compound	space group	system	functional	result
Ca1 Ga4 O8 Sr1	Imm2	-	ML-DFT (r2SCAN)	ρ 4.6 g/cm3
Pb2Hf4O9F2	C2/m	at 300 K	ML-DFT (r2SCAN)	50% quantile of the κ_L-weighted phonon frequency distribution 69 cm-1
Cd1 F2 O6 S2	P-1	-	ML-r2SCAN+rVV10 and HSE06	position of the strongest infrared absorption band 1176 cm-1
MoTe2(0001) (P63/mmc)/LaN(100) (Fm-3m)	-	-	ML-r2SCAN+rVV10	shortest interfacial contact distance 3.5 Å
Ca5 Mn2 Mo6 Pd1 Ti8	I4/mmm	-	ML-DFT (r2SCAN)	maximum ρλ over the transport axes 79 ×10⁻¹⁶ Ω m²
BaPtInSb2	P4/nmm	-	ML-r2SCAN+rVV10	T_lum (film thickness 10 nm) 27 %
Y2Ni3PdAl4	P-4m2	-	ML-DFT (r2SCAN)	negative ratio of transverse to axial strain 0.40
Ge1 Mg3 Na8 Ra6 Rb2 Sb12	C222	-	ML-r2SCAN+SOC	valence-band spin splitting Δ_v 1.6 meV
Sc4SiTe2	Cmcm	-	ML-DFT (r2SCAN)	g(E_F) 0.67 per eV per atom
Ge1 Nd3 S7 Zn1	P63	-	ML-DFT (r2SCAN)	single-crystal elastic constant C11 111 GPa
Be1 Cr1 Dy3 S7	P63	-	ML-DFT (r2SCAN)	m_e* (DOS) 6 mₑ
Cu1 Na1 S3 Zr1	P4/n	-	ML-r2SCAN shifted to the HSE06 gap	refractive index in the long-wavelength limit 2.7